A fitted model's guesses for real and hypothetical materials (not simulated directly):

We ran ML-r²SCAN+rVV10 on AgCuZnSnO$_4$ (No. 82) and found that its bulk modulus is 110 GPa. When LaZn$_3$In (No. 107) is calculated with ML-r²SCAN+rVV10, the energy of formation is -0.4 eV/atom.